These calculated values have been blurred a little, so none is exact.

According to approximate HSE06, the (−3/−4) level's depth below the conduction band minimum for Ti on the Al site next to C on the Al site in α-Al₂O₃ (R3̄c, rhombohedral) (remark: C_Al–Ti_Al(-3) has rearranged away from the named sites; C_Al–Ti_Al(-4) has rearranged away from the named sites; the host may rearrange around C_Al–Ti_Al(-4)) equals about 1.36 eV.
System: Ge on Al's site next to Y on Al's site in alpha-Al2O3 (R-3c); functional: approximate PBE0; (+1/−1) level relative to the valence band maximum: about 5.48 eV.
This section concerns an In monovacancy next to Sn on the In site in InP (remark: Sn_In–v_In can rearrange into a lower defect; v_In can rearrange into a lower defect), whose binding energy E_b (energy released on pairing) for Sn_In• + V_In′′ → (Sn_In-V_In)′ in approximate r2SCAN is 0.64 eV.
The band offset shift (Ge − Si) that approximate r2SCAN assigns to O in an interfacial interstitial site of the Ge-on-Si(111) heterostructure (1.95 × 10¹⁴ atoms per square centimeter) is about 0.00 eV.
In the approximate r2SCAN description of Ru diffusing interstitially in polar orthorhombic HfO₂ (Pca2₁, orthorhombic, singly positive, unpaired electrons: 1), the upper-bound estimate of the three-dimensional migration energy barrier is 4.13 eV.
In this work, the (0/−1) level relative to the valence band maximum for Mg on Hf's site next to a vacancy of O in HfO2 (Pca21) at the approximate HSE06 level is 4.7 eV.
The entry for an O monovacancy next to a Hf monovacancy in orthorhombic HfO₂ (Pca2₁, orthorhombic) (remark: the host may rearrange around v_Hf–v_O(+1); the host may rearrange around v_Hf–v_O(0)) records the approximate PBE0 (+1/0) level relative to the valence band maximum as about 1.77 eV.
The approximate HSE06+SOC data give the valence band step from In₀.₂₅Ga₀.₇₅As to In₀.₃₁₂₅Al₀.₃₁₂₅Ga₀.₃₇₅As for In0.3125Al0.3125Ga0.375As/In0.25Ga0.75As on In0.625Ga0.375P(001) as -0.38 eV.
Estimated binding energy E_b (energy released on pairing) for E_F at the CBM for a Zn-on-Ga antisite defect next to Sn on the In site in monoclinic GaInO₄Zn (P2/m, monoclinic, ordered alloy phase) (approximate HSE06): about 0.45 eV.
Here the energy of segregation from the bulk for sample 2 of the Si/amorphous Ti₀.₅₀Si₀.₅₀ junction with Si replaced by Ga at site 5 of the film (neighbour shell of 6 Ti and 3 Si) is given by approximate HSE06+SOC as about -0.8 eV.
According to approximate r2SCAN+rVV10 with HSE06 band edges, the valence band step from Mo₀.₂₅W₀.₇₅S₂ to WTe₂ for Mo0.25W0.75S2 on WTe2 (remark: this method failed a lab check: barrier for holes) equals about 1.44 eV.
The table lists the approximate HSE06+SOC valence band step from AlSb to In₀.₅Al₀.₅As₀.₈₇₅Sb₀.₁₂₅ for an In₀.₅Al₀.₅As₀.₈₇₅Sb₀.₁₂₅/AlSb heterostructure, coherently strained to (001)-oriented GaSb as about 0.0 eV.
For a N monovacancy in orthorhombic N₂OSi₂ (Cmc2₁, orthorhombic) (remark: v_N(+3) can rearrange into a lower defect; v_N can rearrange into a lower defect), approximate HSE06 gives the (+3/+1) level's depth below the conduction band minimum as about 6.09 eV.
Approximate r2SCAN | vanadium diffusing interstitially in 4H-CSi (P6₃mc, hexagonal, doubly positive, unpaired electrons: 3) | upper-bound estimate of the three-dimensional migration energy barrier | about 3.98 eV
The approximate r2SCAN number for the band offset shift (In₀.₅Ga₀.₅P − GaAs) of Sc in place of Ga or In at the interface of In0.5Ga0.5P on GaAs(001) (1.56×10¹⁴ per cm²) is 0.0 eV.
For the segregation energy E_seg from the In₀.₅Al₀.₅As interior for B in place of Al or In at the interface of In0.5Al0.5As on InP(001) (0.72×10¹⁴ per cm²), the approximate r2SCAN value is about -0.3 eV.
According to approximate HSE06, the binding energy E_b (energy released on pairing) for neutral defects for Sn on the In site next to S on the As site in CuAu-type In₀.₅Ga₀.₅As (ordered alloy phase) equals about -0.4 eV.
